Estimated by a model fitted to DFT

Task: estimate the ML-predicted HSE06 result for a complex of Be at an Al site and a Fe atom at an interstitial site in θ-Al2O3.
Answer: energy lowering upon pairing, Be_Al(0) + Fe_i(+3) → Be_Al–Fe_i(+3) 1.55 eV

Q: What does ML-estimated HSE06 give for Re occupying one Ga site and the V_Ga defect on neighbouring sites in wurtzite GaN?
A: The binding energy with pair and constituents neutral is 3.94 eV.